Estimates for ideal, clean interfaces

ZnGeN<sub>2</sub>(100) on CaCd<sub>2</sub>P<sub>2</sub>(10-11) by surrogate r2SCAN+rVV10 => work of separation W<sub>sep</sub> 1.15 J m-2
Si(110) on Sn<sub>2</sub>S<sub>3</sub>(101) by surrogate r2SCAN+rVV10 => work of separation W<sub>sep</sub> 0.8 J m-2